Estimates, from a fitted model

Columns: ML-estimated bulk modulus [GPa]; ML-estimated highest optical phonon frequency [cm⁻¹]; ML-estimated thermal conductivity [W/(m K)]; ML-estimated heat of formation [eV per atom]; ML-estimated average atomic volume [Å³/atom]
NbPO | 220 599 8.5 -1.74 13.23
Mn0.73SiPd1.27 (P-62m, hexagonal) | 140 345 11.1 -0.55 14.19
Mo2ErTe2 (P21/m, monoclinic) | 70 261 5.01 -0.67 23.2
Fe3Sb4.59Te2.41 | 75 266 3.02 -0.16 21.9
potassium metagermanate | 47 791 2.52 -2.08 17.18
Sb2Ni3S8 | 45 402 2.24 -0.38 18.79
CsAlGeO4 | 46 946 2.49 -2.62 17.23
Sb3Os | 110 232 6.0 -0.19 23.7
Y0.96Rh0.04TiO3 | 170 664 3.40 -3.57 11.57
In3Ag | 50 130 53 -0.04 23.4
PrSi4 | 90 453 19.2 -0.35 19.46
Ta3Mn5Si8 | 190 476 5.6 -0.42 13.03
Rb2Ca(CO3)2 | 45 1407 1.60 -2.23 14.79
Al0.4Ga0.6PO4 (C2221, orthorhombic) | 22 1224 3.51 -2.68 13.71
BaC6O10 | 24 2008 2.47 -1.49 13.03
AgCoS2 | 90 402 3.50 -0.39 17.19
Ba0.92Ni4Sb5.84Sn6.16 | 90 204 17.2 -0.32 23.2
CeIr4Sn12 (Im-3, cubic) | 100 213 4.49 -0.38 22.5
LaMn0.49Ga0.51O3 | 160 672 3.00 -3.03 12.04
La2CdO4 | 110 552 2.38 -3.02 16.20
La2S2O7 | 90 1062 3.29 -2.72 13.60
Ba2Zn3I10 | 15 184 0.492 -1.26 40.3
La3Bi5Os | 71 161 3.57 -0.73 28.9
Pt12W | 270 189 24.9 -0.05 15.10
Co3Ti0.3S0.7 | 180 381 3.89 -0.31 11.79
Al2Sb4TeO12 | 55 872 2.36 -1.93 14.43
RbNiF4 | 40 582 1.83 -2.35 14.78
BiOBr0.4I0.6 | 41 471 0.89 -1.08 22.9
C2/c HgB2O2F3 | 34 1420 2.00 -2.41 12.30
Rb3HfPb2F11 | 36 469 0.67 -3.10 17.24
Al2CoSi2MoH8O4 | 42 2371 2.41 -1.10 11.01
CrSi2Bi2 | 51 446 4.17 0.04 22.5